Estimates, from a fitted model

# ML-estimated Vickers hardness [GPa]; ML-estimated bulk modulus B [gigapascals]; ML-estimated thermal conductivity [W m⁻¹ K⁻¹]; ML-estimated volume per atom [Å³ per atom]
Zr0.08Hf0.92W2: 10.1, 235, 39.6, 18.2
Al3Sn [Pmmn]: 1.50, 65, 84, 19.5
LiBrO3: 2.56, 30.4, 1.43, 13.3
Ge0.89Sn0.11Te: 1.05, 35.2, 1.21, 28
rhombohedral As12Se [R-3m]: 2.04, 37.6, 4.20, 23
Nb3Ga4: 7.0, 152, 14.8, 16.4
Co0.912La0.048Fe0.015Ni0.029SbS0.996: 8.4, 105, 4.08, 17.6
cubic Ba2YSbSe6 [Fm-3m]: 1.94, 46.6, 0.59, 30
Fe0.95Ni0.05As: 5.9, 121, 3.44, 13.8
HoMn12: 6.6, 117, 5.7, 13.6
B5.5V5As0.5: 24.6, 247, 43.5, 9.3
CaGeN2: 10.1, 126, 13.4, 13.2